Machine-learning estimates, not calculations

The Te–vacancy pair moving on the O sublattice in ZrSiO4 [I41/amd] (zircon-type, doubly positive) was studied in ML-HSE06, where its migration barrier equals 3.36 eV. The (Bi_{Si} + Cr_{i}) complex in c-Si was studied in surrogate HSE06, where its binding energy of the complex (isolated defects minus complex) for Fermi level at the valence band maximum equals -0.31 eV. The (Be_{i} + H_{i}) complex in wurtzite GaN was studied in ML-estimated HSE06 (remark: shallow levels aren't counted), where its (3+/+) thermodynamic transition level above the valence band edge equals 1.44 eV. The (B_{Ga} + H_{i}) complex in β-Ga2O3 [C2/m] was studied in ML-predicted HSE06, where its binding energy of the complex (isolated defects minus complex) for neutral defects equals 0.57 eV. Within ML-r2SCAN, Te migration by the vacancy mechanism in BeO [P63mc] (wurtzite, on O's site, paired with a vacancy of O, charge -2) is found to have a migration barrier of 5.52 eV. Ge on Si's site next to Te on C's site in 3C-SiC [F-43m] was studied in ML-HSE06, where its binding energy of the complex (isolated defects minus complex) for Fermi level at the valence band maximum equals -0.12 eV. The (Ge_{Al} + Mn_{Al}) complex in w-AlN was studied in estimated HSE06 (remark: shallow levels aren't counted), where its (0/2-) thermodynamic transition level above the valence band edge equals 5.15 eV. The (Al_{Ce} + Ga_{O}) complex in ceria (CeO2) [Fm-3m] was studied in ML-HSE06 (remark: shallow levels aren't counted), where its (5+/4+) thermodynamic transition level above the valence band edge equals 0.2 eV. Within estimated HSE06, Ge on Zn's site next to In on Zn's site in wurtzite ZnO [P63mc] is found to have a binding energy of the complex (isolated defects minus complex) for (Ge_{Zn}-In_{Zn}) (q = +3) from Ge_{Zn} (q = +2) + In_{Zn} (q = +1) of -0.9 eV. Within ML-estimated HSE06, the (In_{Ga} + In_{Ga}) complex in zinc-blende GaP is found to have a binding energy of the complex (isolated defects minus complex) for Fermi level in the middle of the gap of 0 eV. Zr migration by the interstitial mechanism in GaSb [F-43m] (zinc-blende, charge +2) was studied in estimated HSE06, where its migration barrier equals 1.55 eV. Within ML-predicted r2SCAN, the Re–vacancy pair moving on the Zr sublattice in ZrO2 [P21/c] (monoclinic, singly negative) is found to have a migration barrier of 3.29 eV. The (Cu_{Hf} + Sr_{Hf}) complex in HfSiO4 [I41/amd] was studied in ML-estimated HSE06, where its binding energy of the complex (isolated defects minus complex) for (Cu_{Hf}-Sr_{Hf}) (q = +1) from Cu_{Hf} (q = +1) + Sr_{Hf} (q = 0) equals 1.05 eV. Co_{i} migration in ZnSe [F-43m] (zinc-blende, singly positive) was studied in estimated r2SCAN, where its migration barrier equals 0.43 eV. Within estimated HSE06, the (C_{O} + W_{Hf}) complex in monoclinic HfO2 [P21/c] is found to have a binding energy of the complex (isolated defects minus complex) for (C_{O}-W_{Hf}) (q = -1) from C_{O} (q = -2) + W_{Hf} (q = +1) of 2 eV. Within surrogate HSE06, Si on Sn's site next to a vacancy of O in rutile SnO2 [P42/mnm] is found to have a binding energy of the complex (isolated defects minus complex) for (Si_{Sn}-V_{O}) (q = +2) from Si_{Sn} (q = 0) + V_{O} (q = +2) of 0.85 eV. Within ML-predicted HSE06, the (W_{Hf} + Zn_{Hf}) complex in ordered Hf0.5Zr0.5O2 [Pc] (modeled as an ordered alloy) is found to have a binding energy of the complex (isolated defects minus complex) for (W_{Hf}-Zn_{Hf}) (q = -3) from W_{Hf} (q = -1) + Zn_{Hf} (q = -2) of -0.1 eV. The Sr–vacancy pair moving on the B sublattice in BN [F-43m] (zinc-blende, net charge -4) was studied in ML-estimated r2SCAN, where its migration barrier equals 3.64 eV. Within surrogate HSE06, the (W_{Y} + C_{i}) complex in cubic Y2O3 (remark: shallow levels aren't counted) is found to have a (3+/2+) thermodynamic transition level above the valence band edge of 2.25 eV. Within ML-estimated HSE06, the (C_{O} + V_{O}) complex in rock-salt MgO is found to have a binding energy of the complex (isolated defects minus complex) for (C_{O}-V_{O}) (q = +6) from C_{O} (q = +4) + V_{O} (q = +2) of -2.06 eV. In on Si's site next to S on Ge's site in zinc-blende SiGe [F-43m] (an ordered alloy) was studied in ML-predicted HSE06, where its binding energy of the complex (isolated defects minus complex) for (In_{Si}-S_{Ge}) (q = -1) from In_{Si} (q = -1) + S_{Ge} (q = 0) equals 0.79 eV. The (V_{Ge} + Fe_{i}) complex in diamond-cubic Ge was studied in surrogate HSE06 (remark: shallow levels aren't counted), where its (0/-) thermodynamic transition level above the valence band edge equals 0.19 eV. Within ML-estimated HSE06, As on Si's site next to Ga on O's site in alpha-quartz SiO2 [P3221] (remark: shallow levels aren't counted) is found to have a (4+/3+) thermodynamic transition level below the conduction band edge of 7.33 eV. Ta_{i} migration in ZnTe [F-43m] (zinc-blende, net charge +5) was studied in surrogate r2SCAN, where its migration barrier equals 1.9 eV. The (P_{Te} + Cu_{i}) complex in sphalerite-type CdTe was studied in ML-predicted HSE06, where its binding energy of the complex (isolated defects minus complex) for Fermi level at the conduction band minimum equals 0.61 eV. Within surrogate r2SCAN, Lu_{i} migration in Al2O3 [C2/m] (θ-phase, triply positive) is found to have a migration barrier of 1.56 eV. Within ML-predicted r2SCAN, Hf migration by the interstitial mechanism in ZnS [F-43m] (zinc-blende, charge +1) is found to have a migration barrier of 1.22 eV. Cu_{i} migration in YF3 [Pnma] (orthorhombic, doubly positive) was studied in ML-estimated r2SCAN, where its migration barrier equals 1.57 eV. The (F_{O} + Nb_{Al}) complex in rhombohedral AlLaO3 was studied in ML-HSE06, where its binding energy of the complex (isolated defects minus complex) for neutral defects equals 0.34 eV. S on As's site next to interstitial Ga in zinc-blende GaAs [F-43m] was studied in ML-HSE06, where its binding energy of the complex (isolated defects minus complex) for (S_{As}-Ga_{i}) (q = +2) from S_{As} (q = +1) + Ga_{i} (q = +1) equals -0.04 eV. The (As_{O} + N_{O}) complex in ZnGaInO4 [P2/m] (modeled as an ordered alloy) was studied in surrogate HSE06, where its binding energy of the complex (isolated defects minus complex) for (As_{O}-N_{O}) (q = +1) from As_{O} (q = +1) + N_{O} (q = 0) equals 1.3 eV. The (H_{i} + K_{i}) complex in β-Si3N4 was studied in surrogate HSE06, where its binding energy of the complex (isolated defects minus complex) for neutral defects equals 4.01 eV.